| Formula | Space group | Case | Theory | Remark | Result |
|---|---|---|---|---|---|
| AgMg2FeS4 | I-42m | Mg vacancy, in the growth that favours it most | ML-r²SCAN with HSE06 band edges | further charges may be stable | formation energy with the Fermi level at midgap 1.7 eV |
| Sr$_6$BaHf(BO$_3$)$_6$ | R$\bar{3}$ | Pm$_\text{Hf}$, at the allowed chemical potentials that minimize its formation energy | ML-r²SCAN with HSE06 band edges | further charges may be stable | formation energy with the Fermi level at midgap -0.6 eV |
| In$_2$WO$_6$ | P4$_2$/mnm | O$_\text{i}$, at the allowed chemical potentials that minimize its formation energy | ML-r²SCAN with HSE06 band edges | further charges may be stable | formation energy with the Fermi level at midgap 3.1 eV |
| LaAs3O9 | Cmcm | interstitial La, in the growth that favours it most | ML-r²SCAN with HSE06 band edges | further charges may be stable | formation energy with the Fermi level at midgap 3.5 eV |
| LiAlGe | F-43m | Mg on Li's site, in the growth that favours it most | ML-r²SCAN with HSE06 band edges | further charges may be stable | formation energy with the Fermi level at midgap 0.4 eV |
| InAl$_3$P$_4$ | P$\bar{4}$3m | Sn$_\text{In}$, at the allowed chemical potentials that minimize its formation energy | ML-r²SCAN+rVV10 with HSE06 band edges | further charges may be stable | formation energy with the Fermi level at midgap -0.1 eV |
| La$_3$Np$_2$In$_3$O$_{14}$ | P1 | Mg$_\text{La}$, at the allowed chemical potentials that minimize its formation energy | ML-r²SCAN with HSE06 band edges | further charges may be stable | formation energy with the Fermi level at midgap 1.5 eV |
| Hf$_7$TiO$_{16}$ | P1 | Al$_\text{Ti}$, at the allowed chemical potentials that minimize its formation energy | ML-r²SCAN with HSE06 band edges | further charges may be stable | formation energy with the Fermi level at midgap 0.7 eV |
| NaB₃ | No. 127 | Co-on-Na substitution | an ML model of the study of a defect (r²SCAN, against HSE06's band edges) | further charges may be stable | defect formation enthalpy at mid-gap E$_F$ under the growth conditions most favourable to the defect 2.5 eV |
| BeCd$_3$Te$_4$ | I$\bar{4}$2m | Te$_\text{i}$, at the allowed chemical potentials that minimize its formation energy | ML-r²SCAN+rVV10 with HSE06 band edges | further charges may be stable | formation energy with the Fermi level at midgap 1.9 eV |
| NaTmGeO$_4$ | Pnma | V$_\text{O}$, at the allowed chemical potentials that minimize its formation energy | ML-r²SCAN with HSE06 band edges | further charges may be stable | formation energy with the Fermi level at midgap 0.9 eV |
| LaSbO$_4$ | P$\bar{4}$2$_1$m | Zr$_\text{La}$ | an ML model of the study of a defect (r²SCAN+rVV10, against HSE06's band edges, with one trapped carrier's self-interaction removed) | further charges may be stable | defect formation enthalpy at mid-gap E$_F$ under the growth conditions most favourable to the defect 0.6 eV |
| Rb$_2$Te$_3$ | Cmc2$_1$ | Al$_\text{Te}$, at the allowed chemical potentials that minimize its formation energy | ML-r²SCAN+rVV10 with HSE06 band edges | further charges may be stable | formation energy with the Fermi level at midgap 1.9 eV |
| Zn2VN3 | Cmc21 | In on Zn's site | an ML model of the study of a defect (r²SCAN, against HSE06's band edges) | further charges may be stable | defect formation enthalpy at mid-gap E$_F$ under the growth conditions most favourable to the defect 0.1 eV |
| WO$_3$ | Pnma | Nb$_\text{W}$ | an ML model of the study of a defect (r²SCAN, against HSE06's band edges) | further charges may be stable | defect formation enthalpy at mid-gap E$_F$ under the growth conditions most favourable to the defect 1.4 eV |
| HgZn$_2$S$_3$ | Fdd2 | Ni$_\text{Zn}$, at the allowed chemical potentials that minimize its formation energy | ML-r²SCAN with HSE06 band edges | further charges may be stable | formation energy with the Fermi level at midgap 0.4 eV |
| SrCa(CO3)2 | Pmc21 | N on O's site, in the growth that favours it most | ML-r²SCAN with HSE06 band edges | further charges may be stable | formation energy with the Fermi level at midgap 2.0 eV |
| MgZnTe2 | Pmn21 | Mg on Zn's site, in the growth that favours it most | ML-r²SCAN+rVV10 with HSE06 band edges | further charges may be stable | formation energy with the Fermi level at midgap 0.0 eV |
| BeCN2 | I-4m2 | interstitial H | an ML model of the study of a defect (r²SCAN, against HSE06's band edges) | further charges may be stable | defect formation enthalpy at mid-gap E$_F$ under the growth conditions most favourable to the defect 1.9 eV |
| Ag$_{16}$Ga$_7$AlB$_8$S$_{32}$ | I$\bar{4}$ | P$_\text{S}$, at the allowed chemical potentials that minimize its formation energy | ML-r²SCAN with HSE06 band edges | further charges may be stable | formation energy with the Fermi level at midgap 1.1 eV |
| LuY(BO$_3$)$_2$ | R$\bar{3}$ | Sm$_\text{Y}$, at the allowed chemical potentials that minimize its formation energy | ML-r²SCAN with HSE06 band edges | further charges may be stable | formation energy with the Fermi level at midgap 0.2 eV |
| LuTaO4 | P2/c | interstitial Co | an ML model of the study of a defect (r²SCAN, against HSE06's band edges, with one trapped carrier's self-interaction removed) | further charges may be stable | defect formation enthalpy at mid-gap E$_F$ under the growth conditions most favourable to the defect 1.8 eV |
| Te$_4$S$_4$ | P2$_1$/c | Si$_\text{S}$ | an ML model of the study of a defect (r²SCAN+rVV10, against HSE06's band edges) | further charges may be stable | defect formation enthalpy at mid-gap E$_F$ under the growth conditions most favourable to the defect 2.7 eV |
| Mg$_2$ZnCdS$_4$ | I$\bar{4}$2m | Cl$_\text{S}$, at the allowed chemical potentials that minimize its formation energy | ML-r²SCAN with HSE06 band edges | further charges may be stable | formation energy with the Fermi level at midgap 0.2 eV |